Calculated results with some random noise added

Crystal	Space group	System	Method	Remark	Result
GeO2	-	interstitial P atom in charge state +3, rutile	approximate r2SCAN	-	energy barrier for diffusion (excluding formation) (in all three dimensions) 3.17 eV
crystalline InGaZnO4, with Ga and Zn ordered in rows	-	substitutional Mg on the Zn sublattice paired with an O atom at an interstitial site	approximate HSE06	-	binding energy (attraction positive) for Mg_Zn(0) + O_i(0) → Mg_Zn–O_i(0) -0.5 eV
cubic ZnTe	-	Al substituting for Zn next to N replacing a Te atom	approximate HSE06	at or just beyond a band edge in HSE06	0/-1 transition level relative to the CBM (downward) -0.05 eV
zinc-blende InP	F-43m	first-neighbour pair formed by substitutional N on the P site and a vacancy left by a missing In atom	approximate HSE06	the host may rearrange around N_P–v_In(+5); N_P–v_In(+3) can rearrange into a lower defect; the host may rearrange around N_P–v_In(+3); N_P–v_In can rearrange into a lower defect; at or just beyond a band edge in HSE06	thermodynamic +5/+3 level above the valence band -0.22 eV
zinc-blende CdTe	-	empty Cd lattice site in the first coordination shell of P substituting for Te	approximate HSE06	the host may rearrange around P_Te–v_Cd(-1); P_Te–v_Cd can rearrange into a lower defect	ε(-1/-2) above the valence band maximum 0.71 eV
bixbyite Y2O3	-	nearest-neighbour pair of the Si-on-Y substitution and Zr at a site normally held by Y	approximate HSE06	-	charge-neutral pair binding energy 1.62 eV
monoclinic HfO2	P21/c	complex of Sc in place of one Hf atom and Sn on the Hf site	approximate HSE06	-	binding energy at E_F = mid-gap 0.15 eV
4H-SiC	P63mc	O at a site normally held by C immediately neighbouring the B-on-Si substitution	approximate HSE06	B_Si–O_C(-1) may not be converged; at or just beyond a band edge in HSE06	ε(0/-1) referenced to the valence band edge 3.82 eV
wurtzite GaN	-	vacancy of Ga next to interstitial F	approximate HSE06	v_Ga–F_i(0) can rearrange into a lower defect; v_Ga–F_i can rearrange into a lower defect; F_i can rearrange into a lower defect	neutral complex dissociation energy 2.95 eV
α-Al2O3	-	Zn on Al's site next to a vacancy of Al	approximate HSE06	Zn_Al–v_Al(0) can rearrange into a lower defect; Zn_Al–v_Al can rearrange into a lower defect; the host may rearrange around v_Al(+1); v_Al can rearrange into a lower defect	charge-conserving binding energy for Zn_Al(-1) + v_Al(+1) → Zn_Al–v_Al(0) 0.52 eV
α-SnO	-	nearest-neighbour pair of the O monovacancy and Ga substituting for Sn	approximate HSE06	-	energy released by the reaction Ga_Sn(-1) + v_O(+2) → Ga_Sn–v_O(+1) 0.46 eV
α-quartz SiO2	-	complex of F on the O sublattice and F occupying one O site at nearest-neighbour separation	approximate HSE06	-	depth of the 0/-2 level below the CBM 0.59 eV
TiO2	-	diffusing F interstitials carrying total charge -1, anatase	approximate r2SCAN	-	migration energy (in all three dimensions) 0.4 eV
β-Ga2O3	-	nearest-neighbor pair of Hf on the Ga site and a Be atom occupying a Ga site	approximate HSE06	-	binding energy (positive if they attract) (Be_Ga(0) + Hf_Ga(+1) → Be_Ga–Hf_Ga(+1)) 0.1 eV
bulk hexagonal BN	-	B_N-C_N complex	approximate HSE06	B_N–C_N(+3) may not be converged; B_N(+1) may not be converged	fixed-charge binding energy (q = +3) 2.04 eV
monoclinic ZrO2	-	Sc_Zr-Sc_Zr complex	approximate HSE06	-	fixed-charge binding energy (q = 0) 1.35 eV
cubic BAs	F-43m	C substituting for As paired with a V_As vacancy	approximate HSE06	C_As–v_As(0) can rearrange into a lower defect; at or just beyond a band edge in HSE06	position of the +1/0 level above the VBM -0.17 eV
β-Si3N4	-	V_Si defect and Hf at a site normally held by Si on neighbouring sites	approximate HSE06	the host may rearrange around Hf_Si–v_Si(-1); Hf_Si–v_Si can rearrange into a lower defect; v_Si can rearrange into a lower defect	binding energy of the -1 complex 1.78 eV
diamond cubic Si	Fd-3m	vacancy of Si next to interstitial Li	approximate HSE06	the atom fills the vacancy	fixed-charge binding energy for v_Si(-1) + Li_i(+1) → v_Si–Li_i(0) 1.28 eV
bixbyite In2O3	-	+5 state of mobile interstitial Sb	approximate HSE06	In r2SCAN a form with the displaced host atom further from the guest, or the host further rearranged, lies up to 1.4 eV below the lowest compact form	rate-limiting migration barrier (in all three dimensions) 1.49 eV
hexagonal La2O3	P-3m1	substitutional Sr on the La sublattice beside a N_O substitution	approximate HSE06	the host may rearrange around N_O–Sr_La(+2); the host may rearrange around N_O(+3); N_O(+3) may not be converged	binding energy (positive if they attract) (N_O(+3) + Sr_La(-1) → N_O–Sr_La(+2)) 1.09 eV
HfZrO4	Pc	H_i-O_i complex, an ordered alloy	approximate HSE06	-	binding energy (positive if they attract) (between neutral defects) 2.98 eV
zinc-blende GaAs	F-43m	Zn at a site normally held by Ga and As occupying one Ga site on neighbouring sites	approximate HSE06	-	binding energy for E_F pinned at the valence band's top 0.57 eV
YF3	Pnma	S migration by the interstitial mechanism, orthorhombic, charge -2	approximate r2SCAN	-	migration barrier (within the (1 0 0) plane) 1.12 eV